Surrogate-model predictions

Crystal & Functional & Remark & Interfacial work of separation [J m-2] \\
\hline
P63/mmc ZrNi3(10-11) on I4/mmm TiGa3(112) & estimated r²SCAN+rVV10 & - & 3.9 \\
Pd (100) [Fm-3m]/YScO3 (001) [Pnma] junction & estimated r²SCAN+rVV10 & this method failed a lab check: work of separation & 1.8 \\
X1 oxyorthosilicate-type La2SiO5 (−101)–Sr (111) interface & estimated r²SCAN+rVV10 & this method failed a lab check: a work of adhesion's change between two substrates & 0.8 \\
ScRh3 (100) [Pm-3m]/CaGa2As2 (10-14) [R-3m] junction & estimated r²SCAN+rVV10 & this method failed a lab check: work of separation & 3.1 \\
NbSb2 (001) [C2/m]/Ca2Nb2O7 (110) [Fd-3m] junction & estimated r²SCAN+rVV10 & this method failed a lab check: work of separation & 1.3 \\
V5Si3 (101) [I4/mcm]/Re (10-10) [P63/mmc] junction & estimated r²SCAN+rVV10 & - & 5.2 \\
Pca21 CoAsS(010) on I4/mcm AgAuF4(100) & estimated r²SCAN+rVV10 & - & 0.9 \\
Ba(110) on MgWO4(−111) (wolframite structure) & estimated r²SCAN+rVV10 & this method failed a lab check: a work of adhesion's change between two substrates & 1.3 \\
TiC (100) [Fm-3m]/BP (100) [F-43m] junction & estimated r²SCAN+rVV10 & this method failed a lab check: work of separation & 3.4 \\
Re (10-10) [P63/mmc]/CsPbF3 (110) [Pm-3m] junction & estimated r²SCAN+rVV10 & this method failed a lab check: work of separation & 0.8 \\
TaB (001) [Cmcm]/MgF2 (100) [P42/mnm] junction & estimated r²SCAN+rVV10 & this method failed a lab check: work of separation & 1.1 \\
YPt3 (110) [Pm-3m]/Ba2BiSbO6 (01-12) [R-3] junction & estimated r²SCAN+rVV10 & this method failed a lab check: work of separation & 1.7 \\
CuAl2 (110) [I4/mcm]/BaZrO3 (100) [Pm-3m] junction & estimated r²SCAN+rVV10 & this method failed a lab check: work of separation & 1.4 \\
TaAs2 (20-1) [C2/m]/Ni3Ge (100) [Pm-3m] junction & estimated r²SCAN+rVV10 & - & 3.8 \\
R-3m Pt3Te4(0001) on Fm-3m MgO(100) & estimated r²SCAN+rVV10 & this method failed a lab check: work of separation & 0.4 \\
HfN (100) [Fm-3m]/RuO2 (101) [P42/mnm] junction & estimated r²SCAN+rVV10 & - & 3.6 \\
Pm-3m FeCo(110) on P31c Si3N4(10-10) & estimated r²SCAN+rVV10 & this method failed a lab check: work of separation & 2.8 \\
TiRe (100) [Pm-3m]/PrMg (100) [Pm-3m] junction & estimated r²SCAN+rVV10 & - & 3.5 \\
Pm-3m YAg(110) on I4/mcm Nb5Si3(110) & estimated r²SCAN+rVV10 & - & 2.9 \\
BaNb7O9 (001) [P4/mmm]/BiInO3 (110) [Pna21] junction & estimated r²SCAN+rVV10 & this method failed a lab check: work of separation & 1.1 \\
Y-ended aluminium diboride-type YB2 (0001)–RuAl (110) interface & estimated r²SCAN+rVV10 & this method has passed no lab check, and failed one on pairs that react & 3.4 \\
Ibam SiSe2(110) on P213 ZrOS(100) & estimated r²SCAN+rVV10 & - & 0.6 \\
ZnO2H2 (001) [P212121]/Ca2Al2O5 (010) [Ima2] junction & estimated r²SCAN+rVV10 & - & 1.9 \\
LuTaO4 (11-1) [P2/c]/Ag3PS4 (100) [Pmn21] junction & estimated r²SCAN+rVV10 & - & 0.6 \\